Surrogate-model predictions

Within estimated r2SCAN+rVV10, Os(0001) deposited on TaC(110) (rock salt structure) (remark: this method has passed no lab check, and failed one on pairs that react) is found to have a reversible work per unit area to separate the interface into two free surfaces of 5.2 J m-2. the PtSe2(0001) (P-3m1)/LaPb3(100) (Pm-3m) interface was studied in estimated r2SCAN+rVV10, where its work per unit area to separate the interface into two free surfaces equals 1.1 J m-2. Within estimated r2SCAN+rVV10, Fm-3m LaMg3(110) on R-3m PtCoO2(01-12) is found to have a work per unit area to separate the interface into two free surfaces of 3.1 J m-2. the VTc(110) (Pm-3m)/ZrCl2(0001) (R3m) interface was studied in estimated r2SCAN+rVV10 (remark: this method failed a lab check: work of separation), where its work per unit area to separate the interface into two free surfaces equals 0.3 J m-2.